Estimates, from a fitted model

Table. ML-estimated bulk modulus [GPa].
Ba₈Ni₁.₄₅GaGe₄₃.₅₅ is 56
Co₂O₄Sr is 126
PrCuPO (R-3m) is 115
Hf₀.₉Ca₀.₁C₀.₉₆₇ is 227
CoLa₂O₇V is 124
Bi₅Pr₃Se₁₂ (I4̄3m, no. 217) is 49.0
Te₀.₉Se₀.₁ is 20.3
FeSe₀.₅₈Te₀.₄₂ (P4/nmm, no. 129) is 32.0